1. cubic PbTiO$_{3}$ (110) deposited on BeTe (110): ML-r²SCAN+rVV10 (remark: this method failed a lab check) work of separation 1.51 J/m²
2. La$_{2}$S$_{3}$ (No. 70), Zr-for-La substitution (ZrLa), growth conditions most conducive to defect formation: ML-r²SCAN+rVV10 with HSE06 band edges (remark: further charges may be stable) formation energy with Fermi level in mid gap -0.09 eV
3. a-La$_{0.9}$Al$_{0.1}$O$_{1.5}$/GaSb interface: ML-r²SCAN with hybrid band edges (remark: a learned potential made the glass; this method failed a lab check) electron barrier 2.39 eV
4. amorphous Si$_{28.2}$Mg$_{11}$O$_{47.4}$N$_{13.4}$: ML-r²SCAN (remark: a learned potential made the glass) estimated gap with tail states 3.59 eV
5. In0.125Al0.6875Ga0.1875As/GaAs on In0.3125Ga0.6875As(001): ML-HSE06 with spin–orbit coupling (remark: this method failed a lab check) hole barrier from the first layer into the second -0.44 eV
6. amorphous germanium-arsenic-antimony-sulfur (3 at.% Ge, 7 at.% As, 8 at.% Sb and 82 at.% S): ML-HSE06 (remark: a learned potential made the glass) estimated gap without tail states 2.63 eV
7. In$_{0.8125}$Al$_{0.125}$Ga$_{0.0625}$As/AlSb heterojunction grown on InAs(001): ML-HSE06 with spin–orbit coupling (remark: this method failed a lab check) electron barrier from the first layer into the second 1.22 eV
8. amorphous Sb63Sc37 oxynitride with 7% N: ML-r²SCAN (remark: a learned potential made the glass) formation energy -2.21 eV/atom
9. BeRbAs (No. 187): ML-r²SCAN electron effective mass 0.50 electron masses
10. Zn$_{0.5625}$Cd$_{0.4375}$S$_{0.75}$Te$_{0.25}$/Cd$_{0.5625}$Zn$_{0.4375}$S heterojunction grown on GaAs(110): ML-HSE06 with spin–orbit coupling (remark: this method failed a lab check) hole barrier from the first layer into the second 0.84 eV
11. In$_{0.25}$Ga$_{0.75}$As$_{0.75}$Sb$_{0.25}$/InAs heterojunction grown on InAs(001): ML-HSE06 with spin–orbit coupling (remark: this method failed a lab check) electron barrier from the first layer into the second -0.20 eV
12. amorphous Ti45Se23S15Te17: ML-r²SCAN+rVV10 (remark: a learned potential made the glass) Young's modulus 59 GPa
13. amorphous Sn$_{17.4}$Ge$_{7.2}$W$_{6.5}$O$_{68.8}$: ML-r²SCAN+rVV10 (remark: a learned potential made the glass) density 5.92 g/cm³
14. IrSrO$_{4}$ (No. 36), Li-for-Sr substitution (LiSr), growth conditions most conducive to defect formation: ML-r²SCAN with HSE06 band edges (remark: further charges may be stable) formation energy with Fermi level in mid gap 1.79 eV
15. Bi2PtSe3 (P21/m), (100) surface: ML-r²SCAN adsorption energy of O by r2SCAN 1.65 eV
16. Bi$_{2}$GeSe$_{5}$ (No. 15): ML-r²SCAN and r²SCAN+rVV10 static dielectric constant 34.1